## Mg2VO3(PO4) (space group Cm)
ML-r²SCAN results
static εr: 9.7

## K3VSe4 (potassium vanadium selenide) (space group P2_12_12_1)
ML-r²SCAN+rVV10 results
me*: 3.0 m0

## C15H15N3Se (space group P-1)
ML-HSE results
estimated VBM–CBM gap: 3.29 eV

## HfZr5N6 (hafnium zirconium nitride) (space group C2/m)
ML-r²SCAN results
compression modulus: 269 GPa

## Rb4Pb9 (space group P21/m), (10-2) surface
ML-r²SCAN results
valence band maximum below the vacuum level: 2.82 eV

## K0.5Ag0.5NbO3/SrHfO3 (substrate: NaNbO3(001))
an ML model of a dielectric-dependent hybrid with spin–orbit coupling results
remark: this method failed a lab check
conduction band lineup (second layer measured from the first layer): 2.93 eV

## amorphous As22Ge11O57Se10
ML-r²SCAN+D3 results
remark: a learned potential made the glass
estimated electronic band gap ignoring tail states: 2.88 eV

## KCl (110) [Fm-3m]/BaSiO3 (001) [P2_12_12_1] heterostructure
ML-r²SCAN+rVV10 with HSE06 band edges results
valence band lineup (film measured from the substrate): -0.57 eV

## LaOF (100) [P4/nmm]/CaSnO3 (010) [Pnma] heterostructure
ML-r²SCAN+rVV10 with HSE06 band edges results
valence band lineup (film measured from the substrate): 0.22 eV

## NH4CdCl3 (space group Pnma)
ML-HSE results
estimated VBM–CBM gap: 4.89 eV

## Rb2KF3 (rubidium potassium fluoride) (space group C2/m)
ML-HSE results
estimated VBM–CBM gap: 7.86 eV

## BaGe2Te3 (space group Pmc2_1)
ML-HSE results
estimated VBM–CBM gap: 1.17 eV